# Estimates from a network trained on simulations for possibly hypothetical materials

With ML-r²SCAN, we obtain for the (11-21) surface of H3NO6Ra2 (space group P-62m) (from the bulk band edges) an ionization energy of 5.4 eV.

With ML-r2SCAN+rVV10 with HSE06 band edges, we obtain for tetragonal AlInAs2(001) [zincblende (100)]/YNbO4(010) [P2/c] a valence offset (film less substrate) of 4.1 eV.

With ML-r2SCAN+rVV10 with HSE06 band edges, we obtain for Mg(0001) bonded to Li2O(110) an electron barrier of 2.7 eV.

Calculations on MnRh2 (space group Pnma) with ML-r²SCAN yield an estimated band gap of 0.0 eV.